Formula, Symmetry, Method, Result
Li₅YS₄, "P2/m, No. 10", ML-r2SCAN+SOC, r2SCAN gap with SOC 2.73 eV
Cu₂Ni₃Ru, "R3̄m, No. 166", ML-DFT (r2SCAN), R at λ = 650 nm 71.4 %